Formula	Symmetry	Case	Functional	Result
Bi2ZnB2O7	Pba2	at 300 K	ML-r²SCAN	lattice contribution to the thermal diffusivity 0.8 mm²/s
RbTbZnTe3	Cmcm	-	ML-r2SCAN+rVV10 shifted to the HSE06 gap	refractive index nc at 589 nm 2.9
C12H9F6N4P	P21	-	ML-r2SCAN+rVV10 shifted to the HSE06 gap	589 nm absorption coefficient due to k-conserving transitions 0 per μm
K2TlPaF8	I-4m2	-	ML-r2SCAN shifted to the HSE06 gap	589 nm absorption coefficient due to k-conserving transitions 0 per μm
BaMgAuPd2	I-4m2	-	ML-r²SCAN	Fermi-level density of states 0.32 per eV per atom
Mg3IO6	R-3	-	ML-HSE06	αe 12 Å³ per formula unit
In2Ni5	C2/c	-	ML-r²SCAN	RMS Fermi velocity 2.8 ×10⁵ m/s
Sc4RhZn3	P4/mmm	-	ML-r²SCAN	ρ × λ (best axis) 11 ×10⁻¹⁶ Ω m²